# Machine-learning estimates

- Li6TiZr2N6 [P-31m], neutral nitrogen-site vacancy (V_N), N-rich chemical potentials: ML-r²SCAN formation enthalpy 3.99 eV
- VPd2 on GaN(000-1): ML-r²SCAN with HSE06 band edges (remark: this method failed a lab check) electron barrier height 1.14 eV
- AlPt5Sb [P4/mmm]: ML-r²SCAN formation energy from the elements -0.58 eV/atom
- InAs1−xPx (x = 0.9375)/InxAl1−xSb (x = 0.25) (substrate: InP(001)): ML-HSE06 with spin–orbit coupling (remark: this method failed a lab check) CBO (In0.25Al0.75Sb − InAs0.0625P0.9375) 0.57 eV
- In0.4375Al0.5625As0.875Sb0.125/GaSb (substrate: InAs0.5625P0.4375(001)): ML-HSE06 with spin–orbit coupling (remark: this method failed a lab check) CBO (GaSb − In0.4375Al0.5625As0.875Sb0.125) 0.33 eV
- KCrZrS4 [Pm], (20-1) surface: ML-r²SCAN+rVV10 ionization potential 4.45 eV
- PbZrO3/KTa0.25Nb0.75O3 on PrScO3(001): an ML model of a dielectric-dependent hybrid with spin–orbit coupling (remark: this method failed a lab check) CBO (KTa0.25Nb0.75O3 − PbZrO3) -1.18 eV
- BiIn2GaS6 [P21/m], Ni on In's site: ML-r²SCAN+rVV10 with HSE06 band edges (remark: further charges may be stable) charge-state transition level (0/−1) referenced to the VBM 0.82 eV
- Im-3m Nb(110) on Fm-3m SrS(100): ML-r²SCAN+rVV10 with HSE06 band edges (remark: this method failed a lab check) electron barrier height 0.23 eV
- Pnma Pt2Ge3(100) on F-43m ZnS(110): ML-r²SCAN+rVV10 (remark: this method failed a lab check) work of separation 1.01 J/m^2
- Hg0.375Cd0.625S/InP on Zn0.625Cd0.375Te(001): ML-HSE06 with spin–orbit coupling (remark: this method failed a lab check) CBO (InP − Hg0.375Cd0.625S) 0.39 eV
- melt-quenched amorphous Al0.7Hf0.3O0.842N0.538: ML-r²SCAN+rVV10 (remark: a learned potential made the glass) Young's modulus of elasticity 174 GPa
- PtGe2/CdTe(110) interface: ML-r²SCAN interfacial energy σ 0.75 J/m^2
- C7H12ClNO6 [P-1], oxygen vacancy (V_O) diffusion, ion charge: -2, path: the easiest: ML-HSE06 on a learned potential's paths diffusion barrier 0.87 eV
- Mo3Ge/Cd2SeTe(110) interface: ML-r²SCAN with HSE06 band edges (remark: this method failed a lab check) electron barrier height -0.17 eV
- Sc5Rh4 [R-3m]: ML-r²SCAN bulk modulus B0 120 GPa
- TaW7Se16 [P-6m2], (0001) surface: ML-r²SCAN+rVV10 γ_surf 0.17 J/m^2
- Sc5Si3 on Si(001), with segregated Cl: ML-r²SCAN interfacial energy σ 0.32 J/m^2
- SrCuIn [P63/mmc], (10-13) surface: ML-r²SCAN work function Φ 2.95 eV
- (121)-oriented Ce3Ag4Sn4 surface [Immm]: ML-r²SCAN γ_surf 0.90 J/m^2
- melt-quenched amorphous 76.5HfO2–9.3La2O3–14.2SiO2 (mol%): ML-r²SCAN (remark: a learned potential made the glass) ε(0) 17.8
- Pb(OH)Cl [C2/m], C on O's site: ML-r²SCAN+rVV10 with HSE06 band edges (remark: further charges may be stable) charge-state transition level (0/−1) referenced to the VBM 2.16 eV
- film of a-Hf0.8Zr0.2O2 on 4H-SiC: ML-r²SCAN with hybrid band edges (remark: a learned potential made the glass; this method failed a lab check) ΔEc (Hf0.8Zr0.2O2 relative to 4H-SiC) 0.76 eV
- Sr5PbS6 [C2/m]: ML-r²SCAN mh 2.40 m0